crystal; symmetry; case; functional; remark; result
P6422 TaSi2(10-10) on I41/a BaWO4(001); -; -; ML-r²SCAN+rVV10 with HSE06 band edges; this method failed a lab check; n-type Schottky barrier 1.24 eV
HoZrGaIBr7; R-3m; -; ML-r²SCAN+rVV10; -; shear modulus μ 6.9 GPa
barium iron sulfide (BaFe2S4); P4/nbm; -; ML-r2SCAN meta-GGA; -; isotopically pure average lattice thermal conductivity at room temperature (r2SCAN, BTE) 3.9 W/(m K)
zirconium nickel molybdenum phosphide (Zr3NiMo10P10); P4_2/mnm; -; ML-r2SCAN meta-GGA; -; ρ(300 K) 112 micro-ohm cm
amorphous Zn31Si28In25W16 oxide; -; -; ML-r²SCAN+rVV10; a learned potential made the glass; ρ 5.25 g cm⁻³
RbNaH2Se2; P-6m2; -; ML-r2SCAN meta-GGA; -; electron effective mass 0.31 m0
amorphous B-In-Si (12 at.% In and 11 at.% Si, balance B); -; -; ML-r2SCAN meta-GGA; a learned potential made the glass; ΔE_f 0.15 eV per atom
V3Ti/amorphous Al2O3 gate stack; -; -; ML-r2SCAN meta-GGA; a learned potential made the glass; unrelaxed W_ad 3.55 J m⁻²
Sb3Al/amorphous Al2O3 gate stack; -; -; ML-r2SCAN meta-GGA; "a learned potential made the glass; this method failed a lab check"; metal gate effective work function 4.20 eV
amorphous MgSiScON (20.1 at.% Mg, 15.5 at.% Si, 6.3 at.% Sc, 52.8 at.% O and 5.2 at.% N); -; -; ML-r2SCAN meta-GGA; a learned potential made the glass; predicted energy gap including band tails 3.65 eV
AgCd2AlS4; I-42m; Mg on Al's site; ML-HSE06 hybrid DFT; further charges may be stable; (−1/0) level relative to the valence band maximum 0.31 eV
Ag2FeV(PO4)2F2; P-1; -; ML-HSE06 hybrid DFT; -; predicted E_gap 2.46 eV
rhombohedral PtCoO2(01-12)/tetragonal SnO2(100); -; -; ML-r²SCAN+rVV10 with HSE06 band edges; this method failed a lab check; n-type Schottky barrier -0.03 eV
junction between AlAs and Al0.5Ga0.5As0.5Sb0.5 on GaAs(001); -; -; ML-HSE06 with spin–orbit coupling; this method failed a lab check; valence band step from the second layer to the first layer -1.02 eV
Bi17Sc6SbO36; P321; -; ML-HSE06 hybrid DFT; -; predicted E_gap 2.98 eV
Cs2Te2O5; P21/c; -; ML-HSE06 hybrid DFT; -; predicted E_gap 4.15 eV
junction between MgTe and AlAs on GaAs(001); -; -; ML-HSE06 with spin–orbit coupling; this method failed a lab check; valence band step from the second layer to the first layer 0.09 eV
Ag2CuPS4; Pmn21; Cu on S's site, in the growth that favours it most; ML-r²SCAN+rVV10 with HSE06 band edges; further charges may be stable; formation energy ΔE_f with the Fermi level at the center of the bandgap 1.64 eV
aluminum palladium silicide (Al2Pd3Si5); Ibam; (130) surface plane; ML-r2SCAN meta-GGA; -; WF 4.59 eV
radium hafnium oxide (Ra6HfO8); R-3; -; ML-r2SCAN meta-GGA; -; electronic dielectric permittivity ε_el (r2SCAN meta-GGA) 4.04
intermetallic PtZn2; P4/mmm; -; ML-r2SCAN meta-GGA; -; bulk modulus 146 GPa
calcium tungsten oxide (Ca2WO6); Pnma; -; ML-r2SCAN meta-GGA; -; predicted E_gap 2.75 eV
calcium sodium hydride (CaNa3H8); Pm-3m; -; ML-r2SCAN meta-GGA; -; ΔE_f -0.23 eV per atom
barium bismuth oxide (Ba8Bi4O17); Cm; -; ML-HSE06 hybrid DFT; -; predicted E_gap 1.88 eV
Zn2Ge5N8; P21/m; (10-1) surface; ML-r2SCAN meta-GGA; -; ionization energy 5.33 eV
junction between Zn0.5Cd0.0625Mg0.4375S0.25Se0.75 and Hg0.1875Zn0.5625Mg0.25S on GaAs(001); -; -; ML-HSE06 with spin–orbit coupling; this method failed a lab check; valence band step from the second layer to the first layer 0.19 eV
Sr5Hf2PaCr2O16; P-1; -; ML-r2SCAN meta-GGA; -; electron effective mass 2.9 m0
C2Na5CdN3O5S; P-1; -; ML-r²SCAN and r²SCAN+rVV10; -; electronic part of the relative permittivity (ε_el) 2.64
amorphous SiO2/HfO2 with an oxide layer of 50% Cs and 50% Mo; -; -; ML-r2SCAN meta-GGA; "a learned potential made the glass; this method failed a lab check; the HfO2 is largely crystalline"; change in threshold voltage -1.286 V
Ca5Ti3Se8S3; Pmma; interstitial S, in the growth that favours it most; ML-r²SCAN with HSE06 band edges; further charges may be stable; formation energy ΔE_f with the Fermi level at the center of the bandgap 0.93 eV
tungsten gallium germanide (W2Ga2Ge); C2/m; (201) surface plane; ML-r2SCAN meta-GGA; -; WF 4.54 eV
NaDyTe2; R-3m; interstitial Na; ML-HSE06 hybrid DFT; "further charges may be stable; 4f levels left out"; (0/+1) level relative to the valence band maximum 1.79 eV